Approximate values from a learned model for real and hypothetical materials (not first-principles results).

ML-r2SCAN run on Cs2TaBeTlO5 in P-3 finished: mean linear CTE at 300 K = 18.4 ×10⁻⁶ K⁻¹
an ML model of the study of a defect (r2SCAN, against HSE06's band edges) run on LaO4Ta in Pbcm, fluorine incorporated on the oxygen sublattice (remark: further charges may be stable) finished: defect formation energy E_f (EF at midgap, most favorable chemical potentials) = -1.38 eV
ML-r2SCAN with hybrid band edges run on a-Pr0.6Zr0.4O1.03N0.44 on top of SiGe3 (remark: a learned potential made the glass; this method failed a lab check; 4f levels left out) finished: conduction band discontinuity (Pr0.6Zr0.4O1.03N0.44 minus SiGe3) = 1.63 eV
ML-r2SCAN+rVV10 run on Ag(100)–1L antimonene interface finished: work of adhesion W_adh for rigid separation = 0.89 J/m^2
ML-r2SCAN+rVV10 run on TaSb7Se13 in R3m finished: estimated energy band gap = 0.37 eV
ML-r2SCAN run on ordered ZnSiAs0.5P1.5 in C2, evaluated at temperature T = 300 K finished: phonon thermal conductivity of the isotopically pure crystal = 24.2 W m-1 K-1
ML-r2SCAN run on amorphous cobalt-niobium-zirconium-phosphorus (40 at.% Co, 33 at.% Nb, 12 at.% Zr and 15 at.% P) (remark: a learned potential made the glass; the modulus is about 15% above a fully relaxed glass's) finished: Young's modulus = 155 GPa
ML-r2SCAN+rVV10 run on amorphous Zr28.1Hf10.4O30.8N30.8 (remark: a learned potential made the glass) finished: ρ = 6.80 g/cm3